ML-r²SCAN+U shifted to the HSE06 gap predicts that Sn5Te2O12 [C2] has a Δn at 589 nm of 0.152.
ML-r²SCAN+rVV10 shifted to the HSE06 gap gives IOF4 [P2_1/c] a Δn at 589 nm of 0.185.
ML-r²SCAN shifted to the HSE06 gap gives NiZn2F6 [P-31m] a Δn at 589 nm of 0.0125.
ML-r²SCAN+rVV10 shifted to the HSE06 gap predicts that CrH20C24Cl2O4 [R-3] has a Δn at 589 nm of 0.080.
ML-r²SCAN shifted to the HSE06 gap predicts that MgTh4N6 [Cmcm] has a Δn at 589 nm of 0.138.
ML-r²SCAN shifted to the HSE06 gap gives Ba3SnO5 [I4/mcm] a Δn at 589 nm of 0.0178.
ML-r²SCAN+U shifted to the HSE06 gap predicts that triple perovskite barium nickel niobate has a Δn at 589 nm of 0.0158.
ML-r²SCAN+U+rVV10 shifted to the HSE06 gap gives Cs2PbCrCl6 [I4/m] a Δn at 589 nm of 0.041.
ML-r²SCAN+rVV10 shifted to the HSE06 gap predicts that BiLaTe3 [P2_1/m] has a Δn at 589 nm of 0.62.
ML-r²SCAN shifted to the HSE06 gap predicts that Bi2MgPoO6 [R3] has a Δn at 589 nm of 0.079.
ML-r²SCAN shifted to the HSE06 gap gives TiW2O8 [P-3m1] a Δn at 589 nm of 0.044.
ML-r²SCAN shifted to the HSE06 gap + spin-orbit coupling gives TlPF6 [R-3m] a Δn at 589 nm of 0.0069.